These calculated values have been blurred a little, so none is exact

polar orthorhombic HfO2, Y_Hf-H_i pair; approximate HSE06; binding energy (attraction positive) for Y_Hf(-1) + H_i(+1) → Y_Hf–H_i(0): 0.26 eV
α-quartz SiO2, single S atom replacing O next to C occupying one Si site; approximate HSE06 (remark: C_Si–S_O can rearrange into a lower defect); binding energy (positive if they attract) (C_Si(0) + S_O(0) + e⁻ → C_Si–S_O(-1)): 1.26 eV
sinoite (Si2N2O), C on N's site next to interstitial H; approximate HSE06; binding energy (positive if they attract) (between neutral defects): 4.7 eV
BN, Al interstitial in the +1 charge state, zinc-blende; approximate HSE06 (remark: At the highest saddle the closed shell isn't the lowest electronic state); migration barrier (in all three dimensions): 4.2 eV
rhombohedral LaAlO3 (R-3c), Al monovacancy paired with the H_i defect at nearest-neighbour distance; approximate HSE06; binding energy (positive if they attract) (v_Al(-3) + H_i(+1) → v_Al–H_i(-2)): 2.16 eV
β-Si3N4, complex of a C atom occupying a Si site and an O_i interstitial; approximate HSE06 (remark: C_Si–O_i(-4) can rearrange into a lower defect; some electrons of C_Si–O_i(-4) may be the host's own; C_Si–O_i(-4) may not be converged; some electrons of C_Si–O_i(-6) may be the host's own; C_Si–O_i(-6) may not be converged; C_Si–O_i can rearrange into a lower defect); ε(-4/-6) − E_V: 5.64 eV
hexagonal La2O3, interstitial H in the first coordination shell of a single Sr atom replacing La; approximate HSE06; neutral-state association energy: 4.8 eV
alpha-Al2O3 (R-3c), complex of Si at an Al site and a Zr atom occupying an Al site; approximate HSE06; energy released by the reaction Si_Al(-1) + Zr_Al(-1) → Si_Al–Zr_Al(-2): 1.62 eV
β-Ga2O3, Al at a site normally held by Ga as a nearest neighbour of N at a site normally held by O; approximate HSE06; fixed-charge binding energy for Al_Ga(0) + N_O(0) → Al_Ga–N_O(0): -0.41 eV
bixbyite Sc2O3, N at a site normally held by O with a single O vacancy as its nearest neighbour; approximate HSE06; transition level above valence band (+1/0): 3.71 eV
m-ZrO2, La_Zr substitutional defect next to a vacant O site; approximate HSE06; thermodynamic charge transition level (+1/0) from the valence band: 3.2 eV
crystalline InGaZnO4, with Ga and Zn ordered in rows, interstitially diffusing B with charge +3; approximate HSE06; migration barrier (along [0 1 0]): 1.04 eV
zinc-blende ZnSe, Li occupying one Zn site paired with substitutional N on the Se site at nearest-neighbour distance; approximate HSE06; complex binding energy for total charge -2: -0.62 eV
Hf0.5Zr0.5O2 in hafnia's polar orthorhombic form, with Hf and Zr in alternate (001) planes, La at a site normally held by Hf directly beside C at a site normally held by O; approximate HSE06 (remark: the host may rearrange around C_O–La_Hf(+5); C_O–La_Hf(+5) may not be converged); transition level above valence band (+5/+1): 3.18 eV
α-quartz GeO2 (P3121), N-on-O substitution adjacent to the Si_Ge substitutional defect; approximate HSE06; pair binding energy (N_O(-1) + Si_Ge(0) → N_O–Si_Ge(-1)): -0.37 eV
In0.5Ga0.5As, with In and Ga in alternate (001) planes (the real alloy is mostly random), V_In defect paired with Zn occupying one Ga site at nearest-neighbour distance; approximate HSE06 (remark: Zn_Ga–v_In(0) can rearrange into a lower defect; the host may rearrange around Zn_Ga–v_In(0); v_In can rearrange into a lower defect); charge-conserving binding energy for Zn_Ga(-1) + v_In(0) + h⁺ → Zn_Ga–v_In(0): 1.02 eV